Properties predicted by machine learning for possibly hypothetical materials

Crystal & Theory & Interface energy [J/m²] \\
\hline
divanadium hydride on top of diamond(001) & ML-r2SCAN & 3.05 \\